Estimated by a model fitted to DFT

estimated r²SCAN+rVV10 predicts that I4/mmm In(001) on R3c BiFeO3(11-20) (remark: this method failed a lab check: work of separation) has an ideal work of separation of 1.01 J m-2.
estimated r²SCAN+rVV10 gives Cmcm HfSi2(010) on I4/mmm Gd2BiO2(103) an ideal work of separation of 2.1 J m-2.
estimated r²SCAN+rVV10 predicts that Immm K2PtS2(001) deposited on I4/mmm OsAl2(001) has an ideal work of separation of 0.33 J m-2.
estimated r²SCAN+rVV10 gives P-6m2 WN(10-10) deposited on Pm-3m RuAl(110) an ideal work of separation of 3.06 J m-2.